Rough figures, taken from calculations and perturbed at random

We ran approximate HSE06 on the Sc_Zr-Sc_Zr pair in monoclinic ZrO2 and found that its energy gain upon Sc_Zr(-1) + Sc_Zr(-1) → Sc_Zr–Sc_Zr(-2) is -0.48 eV.